- orthorhombic HfSm2O5 (101) surface (Pnma, orthorhombic): ML-r²SCAN surface energy 1.08 J/m2
- monoclinic Y3CeSe6 (30-1) surface (P2_1/m, monoclinic): ML-r²SCAN surface energy 0.57 J/m2
- tetragonal ZrGaSbO6 (110) surface (P4_2nm, tetragonal): ML-r²SCAN surface energy 1.14 J/m2
- Ti4CoSb2 (I4/mcm), (100) surface: ML-r²SCAN surface energy 1.12 J/m2